Properties predicted by machine learning for materials that may not exist.

Y2MgHfN (P4/mmm), neutral N vacancy (V_N), N-rich by ML-r2SCAN meta-GGA => formation energy E_f 4.41 eV
Rb6TeAt4 (P4/mnc) by ML-r2SCAN and r2SCAN+rVV10 => εs 5.84
Sc2Pd2Sn (P4/mbm), neutral Sn vacancy (V_Sn), Sn-rich by ML-r2SCAN meta-GGA => formation energy E_f 2.39 eV
Pr2Os3 (Cmce), (0 1 0)-oriented surface by an ML model of the study of adsorption in HSE06+D4 (starting from r2SCAN's structures) => HSE06-D4 adsorption energy of CO -2.80 eV
gallium arsenide/In0.1875Ga0.8125As0.3125P0.375Sb0.3125 heterostructure, (001) orientation, at the in-plane lattice constant of InP by ML-HSE06+SOC (remark: this method failed a lab check) => CBO (In0.1875Ga0.8125As0.3125P0.375Sb0.3125 − GaAs) 0.19 eV
Ni(AsF6)2 (P-1) by ML-r2SCAN+U+rVV10 => electron effective mass m* 6.1 mₑ
Te3Sn2Br9 (P-3m1) by ML-HSE06 hybrid DFT => predicted VBM–CBM gap 0.40 eV
CaNiPt4 (P-6m2), neutral Pt vacancy (V_Pt), Pt-rich by ML-r2SCAN meta-GGA => formation energy E_f 1.39 eV
Si5Ru3 (Cmmm), (0 2 1)-oriented surface by ML-r2SCAN meta-GGA => workfunction 4.88 eV
SbZr on an amorphous silica substrate by ML-r2SCAN meta-GGA (remark: a learned potential made the glass) => work of separation with slabs frozen at the interface geometry 0.33 J/m²
YScO4H2 (R-3m) by ML-HSE06 hybrid DFT => predicted VBM–CBM gap 5.73 eV
Li10Zn4O9 (P42/nmc) by ML-r2SCAN meta-GGA => electron effective mass m* 0.47 mₑ